Estimates for ideal, clean interfaces

formula	theory	remark	W_sep [J m-2]
Ca (001) on a MnP-structured PdSi (011) substrate	ML-predicted r2SCAN+rVV10	this method has passed no lab check, and failed one on pairs that react	2.35